# Neural-network predictions for real and hypothetical materials

When tungsten disilicide (001) [I4/mmm] deposited on gallium antimonide (110) [F-43m], coincidence cell 2 is calculated with ML-r²SCAN+rVV10 with HSE06 band edges (remark: this method failed a lab check), the electron barrier height is 0.48 eV. We ran ML-r²SCAN+rVV10 with HSE06 band edges on YPt2(100) [Fd-3m] deposited on InGa3N4(010) [Cm] [wurtzite (11-20)] (remark: this method failed a lab check) and found that its electron barrier height is 0.60 eV. When aluminum(111) [Fm-3m] deposited on antimony selenide (100) [Pnma] is calculated with ML-r²SCAN+rVV10 with HSE06 band edges (remark: this method failed a lab check), the electron barrier height is 0.33 eV. We ran ML-r²SCAN+rVV10 with HSE06 band edges on I41md NbAs(103) on P-4m2 InGaP2(100) [zincblende (110)] (remark: this method failed a lab check) and found that its electron barrier height is 0.86 eV. We ran ML-r²SCAN+rVV10 with HSE06 band edges on I4/mcm Cr5B3(112) on Cm B4C(010) (remark: this method failed a lab check) and found that its electron barrier height is 2.32 eV. When Fm-3m Ir(111) on Pm-3m BaZrO3(100) is calculated with ML-r²SCAN+rVV10 with HSE06 band edges (remark: this method failed a lab check), the electron barrier height is 2.11 eV. When Im-3m Ta(110) on P63/mmc Na3As(10-10) is calculated with ML-r²SCAN+rVV10 with HSE06 band edges (remark: this method failed a lab check), the electron barrier height is -0.40 eV. When thorium mononitride (100) [Fm-3m] deposited on lead chloride (101) [Pnma], coincidence cell 2 is calculated with ML-r²SCAN+rVV10 with HSE06 band edges (remark: this method failed a lab check), the electron barrier height is 0.40 eV.